Estimates for ideal, clean interfaces

Calculations on the orthorhombic FeAl₆(001)/rhombohedral ScCl₃(0001) interface with surrogate r2SCAN+rVV10 (remark: this method failed a lab check: work of separation) yield a work of separation (WoS) of 0.29 J/m².
With surrogate r2SCAN+rVV10, we obtain for Fd-3m ScNi2(111) on I4/mcm Zr2Si(101) a work of separation (WoS) of 3.82 J/m².